Ba on CdS(000-1) was studied in ML-r2SCAN meta-GGA, where its interface energy E_int equals -4.6 J/m2.
Er3Si5/Ga2AsP(110) was studied in ML-r2SCAN meta-GGA, where its interface energy E_int equals -0.1 J/m2.
RbSmCdTe3 (Cmcm) was studied in ML-r²SCAN and r²SCAN+rVV10, where its ε∞ equals 6.3.
Within ML-DFT (PBEsol), rhombohedral AuIr2Ru2Ti2Si (R-3m, #166) is found to have a B0 of 258 GPa.
Within an ML model of the study of adsorption in HSE06 (starting from r²SCAN's structures), a (001) slab of orthorhombic Ga5Zn5SbAs4S5 (Pmm2, #25) is found to have a CO adsorption energy (HSE06) of -0.3 eV.
Within ML-r²SCAN+rVV10, Pt3Sn(111) in contact with Pd2Si(11−21) (Fe2P structure) (remark: this method failed a lab check) is found to have a separation work of 3.0 J/m2.
trigonal PdYCaO6 (P-31c, #163) was studied in ML-HSE06 hybrid DFT, where its estimated band-gap energy equals 0.3 eV.
tetragonal In4GeSb2Se (I-42m, #121) was studied in ML-r²SCAN+rVV10, where its conduction-band effective mass equals 0.05 mₑ.